Estimated by a model fitted to DFT

Q: What does surrogate HSE06 give for B substituting for Ge next to a F atom at an interstitial site in diamond-cubic Ge (Fd-3m)?
A: The binding energy evaluated at the conduction band's bottom is -0.2 eV.

Task: estimate the ML-estimated HSE06 result for a nearest-neighbor pair of interstitial F and a C_O substitution in beta-Ga2O3.
Answer: binding energy with the Fermi level at mid-gap 1.97 eV

Task: estimate the ML-predicted HSE06 result for a Be_Hf substitution paired with a vacant O site in monoclinic HfO2 (P21/c).
Answer: binding energy (positive if they attract) (Be_Hf(-2) + v_O(+1) → Be_Hf–v_O(-1)) 1.27 eV

Task: estimate the ML-estimated HSE06 result for Y occupying one In site and N on the O sublattice on neighbouring sites in bixbyite In2O3.
Answer: defect-pair binding energy for N_O(-1) + Y_In(0) → N_O–Y_In(-1) -0.32 eV

Q: What does ML-estimated HSE06 give for an interstitial N atom next to interstitial C in bulk 2H-WSe2?
A: The binding energy of the +1 complex is 2.53 eV.

Task: estimate the estimated HSE06 result for Mg in place of one Zn atom paired with substitutional N on the O sublattice in wurtzite ZnO (P63mc).
Answer: binding energy (positive if they attract) (between neutral defects) 0.01 eV

Q: What does ML-HSE06 give for a complex of F at an O site and a Cr atom at an interstitial site in low quartz (SiO2)?
A: The binding energy in the neutral charge state is 2.1 eV.

Q: What does ML-estimated HSE give for a pair made of H in an interstitial position and vanadium in an interstitial position in GaN?
A: The binding energy (positive if they attract) (H_i(+1) + vanadium_i(+1) → H_i–vanadium_i(+2)) is 0.66 eV.